Rb$_{2}$Zn$_{3}$Se$_{4}$ in #72, temperature: 300 by ML-DFT (r2SCAN) => lattice contribution to the thermal conductivity at room temperature (directional average, single isotope per element, r2SCAN + BTE) 1.01 W m-1 K-1